Estimated by a model fitted to DFT

Formula, Method, Remark, Ideal work of separation [J/m²]
Fd-3m HfW2(100) on I4/mmm SrGa4(112), ML-predicted r2SCAN+rVV10, -, 3.3
P6/mmm YCu5(10-10) on Immm LiC(101), ML-predicted r2SCAN+rVV10, this method failed a lab check: work of separation, 1.4
4H SiC (11-20) deposited on monoclinic TiS₃ (001), ML-predicted r2SCAN+rVV10, -, 0.9
Sc(0001) on Mo-ended Mo3Si(110) (A15 structure), ML-predicted r2SCAN+rVV10, "this method has passed no lab check, and failed one on pairs that react", 4
cubic ZrRh₃ (111) deposited on hexagonal SrAg₅ (0001), ML-predicted r2SCAN+rVV10, -, 2.9
P63/mmc AuSn(0001) on P63/mmc Na3As(0001), ML-predicted r2SCAN+rVV10, this method failed a lab check: work of separation, 1.8
orthorhombic Cd₂GeAs₄ (001) deposited on triclinic HfZrO₄ (001) [baddeleyite (001)], ML-predicted r2SCAN+rVV10, -, 0.7
cubic LiGa (111) deposited on hexagonal LaCu₂ (10-10), ML-predicted r2SCAN+rVV10, -, 1.8
tetragonal Ti₃Ge (101) deposited on orthorhombic Ni₂Ge (001), ML-predicted r2SCAN+rVV10, -, 4.2
Cmcm CrB(111) on P6/mmm YCu5(10-10), ML-predicted r2SCAN+rVV10, -, 3.5
Pmn21 Ag3AsS4(010) on R-3m NaYS2(0001), ML-predicted r2SCAN+rVV10, -, 0.4
rhombohedral PtTe (0001) deposited on orthorhombic Sr₂Ta₂O₇ (010), ML-predicted r2SCAN+rVV10, this method failed a lab check: work of separation, 0.4